rhombohedral La-Mg-In compound La2Mg15In2 (space group R-3m) by ML-DFT (r2SCAN) -> interband ε2 at 1.5 eV 46.5
tetragonal Cu-Hf-Rh compound CuHf2Rh2 (space group P4/mbm) by ML-DFT (r2SCAN) -> interband ε2 at 1.5 eV 21.2